README: all listed values are machine-learned estimates of what the stated method would give and should not be cited as calculations or measurements. Some random noise has been added.

The estimated HSE06 result for the attachment energy (one extra neutral interstitial joining a neutral cluster, positive if bound) of an interstitial Ag atom held at the vacancy-centred MgV cluster in Si-I is 3.05 eV.
The estimated r2SCAN number for the work of separation after relaxation of Bi(0001) on LaScO₃(010) with Zr at 1.86 monolayer coverage between them (remark: not checked against measurements) is 2.1 J m-2.
The estimated HSE06 number for the pairing energy (> 0 is attractive) for neutral pair from neutral constituents of a Mg_Ge-Co_i pair in zinc-blende Si0.5Ge0.5 (long-range-ordered alloy) is 2.6 eV.
Estimated r2SCAN puts the dopant segregation energy for the Mg_Si substitutional defect at the boundary between Si(100) and a film of AlO₁.₂₉N₀.₁₄ (remark: an idealized interface; a learned potential made the glass) at -2.5 eV.
In the case of Ag(001) on Ti-ended Ti₅Si₃(0001) with F at an areal density of 13.6 nm^-2 trapped beneath the film (remark: this method has passed no lab check, and failed one on pairs that react), the work of separation (relaxed, with the impurity staying on whichever surface gives the lower energy) from estimated r²SCAN+rVV10 is about 0.7 J m-2.
Based on estimated r²SCAN+rVV10, the relaxed separation work for the Pd(001)/O-ended PtCoO₂(0001) interface with an amount of S equivalent to 2/3 ML (remark: this method has passed no lab check, and failed one on pairs that react) is estimated at about 0.8 J m-2.
Turning to MoSi-ended Mo₃Si(001) coated with Ta(110), with 3.2e14 O atoms per square centimetre at the boundary (remark: not checked against measurements), the estimated r2SCAN work of separation amounts to 3.09 J m-2.
Modelling the La(111)/CaF₂(110) boundary decorated with 4.8e14 atoms/cm² of O (remark: not checked against measurements) with estimated r2SCAN, one finds that the relaxed film-substrate work of separation is about 0.70 J m-2.
With estimated r²SCAN+rVV10, the work of separation for Al(001) on TaSi₂(112̄1) with an amount of C equivalent to 1/2 ML where the two meet (remark: this method has passed no lab check, and failed one on pairs that react) is 1.9 J m-2.
Estimated HSE06 | an interstitial Li atom next to an interstitial Nb atom in diamond cubic Si (Fd-3m) | E<sub>bind</sub> (neutral defects, positive if bound) | 1.0 eV
